Estimates for ideal, clean interfaces

ML-r²SCAN+rVV10 gives ZrS3(001) grown on Tm2O3(110) a work per unit area to separate the interface into two free surfaces of 0.5 J/m2.
ML-r²SCAN+rVV10 gives Ag(111) grown on Cs2TeCl6(111) (remark: this method failed a lab check: work of separation) a work per unit area to separate the interface into two free surfaces of 0.4 J/m2.
ML-r²SCAN+rVV10 predicts that Mo5Ge3(100) grown on SiO2(001) (I-42d) (remark: this method failed a lab check: work of separation) has a work per unit area to separate the interface into two free surfaces of 2 J/m2.
ML-r²SCAN+rVV10 gives F-43m ZnSe(110) on Fm-3m Mg2Si(111) a work per unit area to separate the interface into two free surfaces of 0.6 J/m2.
ML-r²SCAN+rVV10 predicts that Al(100) grown on NiAs(10-10) has a work per unit area to separate the interface into two free surfaces of 1.6 J/m2.
ML-r²SCAN+rVV10 gives ScAuSn(110) grown on Er2O2Se(01-11) a work per unit area to separate the interface into two free surfaces of 1.2 J/m2.
ML-r²SCAN+rVV10 gives HfH2(101) grown on MoB(001) a work per unit area to separate the interface into two free surfaces of 3.5 J/m2.
ML-r²SCAN+rVV10 predicts that Zr5Al3C(0001) grown on MgAg(111) has a work per unit area to separate the interface into two free surfaces of 3 J/m2.